Estimated by a model fitted to DFT

With ML-estimated r2SCAN+rVV10, we obtain for the HfRu(110) (Pm-3m)/V5Si3(110) (I4/mcm) interface a work of separation W_sep of 4.42 J/m².
With ML-estimated r2SCAN+rVV10, we obtain for the CuGaS2(101) (I-42d)/SrTiO3(110) (Pm-3m) interface a work of separation W_sep of 0.61 J/m².
With ML-estimated r2SCAN+rVV10, we obtain for Fm-3m LaSb(100) on P21/m Ta2Se3(10-1) a work of separation W_sep of 0.6 J/m².
With ML-estimated r2SCAN+rVV10, we obtain for the Ti2InN(0001) (P6_3/mmc)/RbHgF3(110) (Pm-3m) interface (remark: this method failed a lab check: work of separation) a work of separation W_sep of 4.35 J/m².
Calculations on the CaPtO3(110) (Cmcm)/Lu2WO6(001) (P2/c) interface with ML-estimated r2SCAN+rVV10 yield a work of separation W_sep of 2.74 J/m².
With ML-estimated r2SCAN+rVV10, we obtain for Pm-3m AuZn(111) on F-43m AlP(110) (remark: this method failed a lab check: work of separation) a work of separation W_sep of 1.45 J/m².
With ML-estimated r2SCAN+rVV10, we obtain for P63/mmc Lu(0001) on P4/mbm Mo3B2(110) a work of separation W_sep of 4.55 J/m².
With ML-estimated r2SCAN+rVV10, we obtain for I-42m Cu2CdSiTe4(110) on Pm-3m BaSnO3(110) a work of separation W_sep of 0.83 J/m².
With ML-estimated r2SCAN+rVV10, we obtain for the SrHfO3(010) (Pnma)/ZnGa2O4(100) (Fd-3m) interface a work of separation W_sep of 2.1 J/m².
With ML-estimated r2SCAN+rVV10, we obtain for the TiTc(100) (Pm-3m)/Cs(110) (Im-3m) interface a work of separation W_sep of 0.95 J/m².
With ML-estimated r2SCAN+rVV10, we obtain for P63mc CdS(11-20) on P213 RuGe(100) a work of separation W_sep of 1.38 J/m².
Calculations on the Ni3Si(110) (Pm-3m)/SrMg(110) (Pm-3m) interface with ML-estimated r2SCAN+rVV10 yield a work of separation W_sep of 2.99 J/m².
With ML-estimated r2SCAN+rVV10, we obtain for Sr(001) in contact with Ta2C(01−12) (anti-CdI2 type) (remark: this method has passed no lab check, and failed one on pairs that react) a work of separation W_sep of 1.67 J/m².
With ML-estimated r2SCAN+rVV10, we obtain for Sc(0001) in contact with ZrO2(−111) (baddeleyite structure) (remark: this method failed a lab check: a work of adhesion's change between two substrates) a work of separation W_sep of 2.32 J/m².
With ML-estimated r2SCAN+rVV10, we obtain for the Ag(100) (Fm-3m)/Ru2Si(001) (Pnma) interface a work of separation W_sep of 2.41 J/m².
With ML-estimated r2SCAN+rVV10, we obtain for the Ba2NF(0001) (R-3m)/BaCu2Se2(100) (Pnma) interface a work of separation W_sep of 0.85 J/m².
With ML-estimated r2SCAN+rVV10, we obtain for the Nb3Te4(10-10) (P6_3/m)/SrMoO4(001) (I4_1/a) interface (remark: this method failed a lab check: work of separation) a work of separation W_sep of 0.95 J/m².
With ML-estimated r2SCAN+rVV10, we obtain for the NbN(100) (Fm-3m)/YNiSb(100) (F-43m) interface (remark: this method failed a lab check: work of separation) a work of separation W_sep of 1.88 J/m².
With ML-estimated r2SCAN+rVV10, we obtain for P-3m1 Co2AlSi2(0001) on P-6m2 TaN(10-10) a work of separation W_sep of 1.66 J/m².
With ML-estimated r2SCAN+rVV10, we obtain for the ThRh3(100) (Pm-3m)/CaHBr(001) (P4/nmm) interface (remark: this method failed a lab check: work of separation) a work of separation W_sep of 0.46 J/m².
Calculations on the MgO(100) (Fm-3m)/Nb2Se9(001) (P-1) interface with ML-estimated r2SCAN+rVV10 yield a work of separation W_sep of 0.26 J/m².
Calculations on the Ta2B(101) (I4/mcm)/YGe3(010) (Cmcm) interface with ML-estimated r2SCAN+rVV10 yield a work of separation W_sep of 4.01 J/m².
Calculations on the YNi2(100) (Fd-3m)/LaNi2(110) (Fd-3m) interface with ML-estimated r2SCAN+rVV10 yield a work of separation W_sep of 2.9 J/m².
With ML-estimated r2SCAN+rVV10, we obtain for the RuAl(110) (Pm-3m)/AlB2(10-11) (P6/mmm) interface a work of separation W_sep of 4.03 J/m².
With ML-estimated r2SCAN+rVV10, we obtain for the CuAl(10-1) (C2/m)/Ti3AlN(111) (Pm-3m) interface a work of separation W_sep of 3.18 J/m².
Calculations on the TlBr(110) (Pm-3m)/KTaO3(110) (Pm-3m) interface with ML-estimated r2SCAN+rVV10 yield a work of separation W_sep of 0.84 J/m².
With ML-estimated r2SCAN+rVV10, we obtain for the NiSi(001) (Pnma)/ScS(100) (Fm-3m) interface a work of separation W_sep of 1.57 J/m².
Calculations on the Bi2O2Se(112) (I4/mmm)/CaBr2(010) (Pnnm) interface with ML-estimated r2SCAN+rVV10 yield a work of separation W_sep of 0.58 J/m².
With ML-estimated r2SCAN+rVV10, we obtain for the Ca3PN(100) (Pm-3m)/InBr(010) (Cmcm) interface a work of separation W_sep of 1.02 J/m².
Calculations on the Cu2SnTe3(101) (Imm2)/W(100) (Im-3m) interface with ML-estimated r2SCAN+rVV10 yield a work of separation W_sep of 3.07 J/m².
With ML-estimated r2SCAN+rVV10, we obtain for the TiRu(110) (Pm-3m)/PtGe2(110) (Pnnm) interface a work of separation W_sep of 3.46 J/m².
With ML-estimated r2SCAN+rVV10, we obtain for the NiSi3P4(100) (I-42m)/KF(100) (Fm-3m) interface a work of separation W_sep of 0.22 J/m².